# Estimates from a network trained on simulations for materials that may not exist (not calculations)

According to ML-r2SCAN, Na2 O8 P2 Ti1 (P-3) has a hole mass of 8 m_e.

At the ML-r2SCAN level, rubidium antimonide (RbSb) (P-43n) (remark: without LO-TO splitting) shows a highest zone-center phonon of 146 cm-1.

According to ML-r2SCAN, Nb1 O5 Sb2 Se5 Ta1 (P1) has a shear modulus of 20 GPa.

According to ML-r2SCAN, Ga2MoO3 (C2/m) has an estimated band gap of 0.0 eV.

At the ML-r2SCAN level, Be3 S2 Se1 (Cc) shows an electronic permittivity of 5.2.

At the ML-r2SCAN level, B4 Ca1 N1 (P6/mmm) shows an estimated band gap of 0.0 eV.

According to ML-r2SCAN, a neutral molybdenum vacancy in lanthanum molybdenum sulfide (LaMoS3) (R-3) (Mo-rich) has a formation energy of 1.1 eV.

According to ML-r2SCAN, Ba2CuSbO6 (R-3m) has an electron effective mass of 10 m_e.

According to an ML model of a dielectric-dependent hybrid + SOC, the junction between LaAl0.75Y0.25O3 and BiGaO3 on K0.5Na0.5NbO3(001) (remark: this method failed a lab check) has an electron barrier from the first layer into the second of -2.1 eV.

At the ML-r2SCAN+rVV10 level, Hf(0001) on Zr-ended CaZrO3(010) (orthorhombic perovskite structure) (remark: this method failed a lab check) shows a work of separation of 2.2 J/m².

According to an ML model of a dielectric-dependent hybrid + SOC, K0.5Na0.5NbO3/KTa0.25Nb0.75O3 on La0.5Bi0.5InO3(001) (remark: this method failed a lab check) has a hole barrier from the first layer into the second of 0.1 eV.

At the ML-r2SCAN level, alumina with a crystalline W3TaC4 overlayer (remark: a learned potential made the glass; this method failed a lab check) shows an effective work function of 4.0 eV.

At the ML-HSE06 + SOC level, the junction between AlGaP (Al fraction 0.875) and InGaP (In fraction 0.6875) on Al0.5Ga0.5P(001) (remark: this method failed a lab check) shows a hole barrier from the first layer into the second of -0.8 eV.

At the ML-r2SCAN level, a neutral strontium vacancy in strontium aluminum arsenide (Sr3Al2As2) (Immm) (Sr-rich) shows a formation energy of 2.1 eV.

At the ML-HSE06 + SOC level, the junction between GaAsSb (Sb fraction 0.0625) and Zn0.9375Cd0.0625S0.125Se0.875 on GaAs(001) (remark: this method failed a lab check) shows an electron barrier from the first layer into the second of 0.1 eV.

At the ML-r2SCAN level, amorphous Hf24Co31B15Bi30 (remark: a learned potential made the glass; the modulus is about 15% above a fully relaxed glass's) shows a Young's modulus of 66 GPa.

At the ML-HSE06 level, the (0 0 1) face of Ge1 S2 (P21/c) (from the bulk band edges) shows an ionization potential of 7.2 eV.

At the ML-r2SCAN+rVV10 with HSE06 band edges level, a tin(100)/calcium fluoride (110) stack shows an electron barrier of 4.4 eV.

At the ML-r2SCAN level, C1 La1 Ru2 Si1 (Cmcm) shows an estimated band gap of 0.0 eV.

At the ML-r2SCAN level, amorphous Fe82Hf14Cr4 (remark: a learned potential made the glass; the modulus is about 15% above a fully relaxed glass's) shows a Young's modulus of 132 GPa.

At the ML-r2SCAN with HSE06 band edges level, dicopper antimonide/silicon(100), with segregated Cl (remark: this method failed a lab check) shows an electron barrier of 0.5 eV.

At the ML-r2SCAN level, Al1 Cu6 La3 S16 Ti4 (Pmn21) shows a formation energy of -1.4 eV/atom.

According to ML-r2SCAN, B26.4Al19.1O27.3N27.3 glass (remark: a learned potential made the glass) has a static dielectric constant of 6.9.

According to an ML model of a dielectric-dependent hybrid + SOC, the junction between β-AlInO3 and β-(Al0.75Ga0.25)2O3 on β-Ga2O3(010) (remark: this method failed a lab check) has an electron barrier from the first layer into the second of 1.5 eV.

At the ML-r2SCAN+rVV10 level, a neutral selenium vacancy in magnesium selenide (MgSe) (F-43m) (Se-rich) shows a formation energy of 4.6 eV.

According to ML-r2SCAN with HSE06 band edges, an oxygen vacancy in potassium sodium magnesium oxide (K2Na4Mg2O5) (P42/mnm) (remark: further charges may be stable) has a transition level above valence band (+1/0) of 3.1 eV.

At the ML-r2SCAN level, Rh3V on amorphous HfO2 (remark: a learned potential made the glass) shows a unrelaxed work of separation of 2.1 J/m².

At the ML-r2SCAN level, Hf5Ga3 on GaN(10-10) shows an interface energy of 0.1 J/m².

At the ML-HSE06 + SOC level, the junction between In0.1875Al0.0625Ga0.75As and Zn0.3125Cd0.4375Mg0.25S on GaAs(001) (remark: this method failed a lab check) shows a hole barrier from the first layer into the second of 1.8 eV.

According to an ML model of a learned potential, amorphous Sb19Ge81 has a density of 5.1 g/cm³.

At the ML-HSE06 level, Si19.9La14.7Ti2.2O56.8N6.3 glass (remark: a learned potential made the glass) shows an estimated gap with tail states of 4.4 eV.

At the ML-HSE06 level, Mg28.6Si15Ga3.3O32.4N20.7 glass (remark: a learned potential made the glass) shows an estimated gap with tail states of 3.6 eV.